{"compound": "Be2Si2Sb3P", "space_group": "C2", "method": "ML-B3LYP", "static dielectric constant": 11.6}
{"compound": "orthorhombic NaCoAsO4", "space_group": "Pnma", "method": "ML-r2SCAN+U and HSE06", "static dielectric constant": 7.5}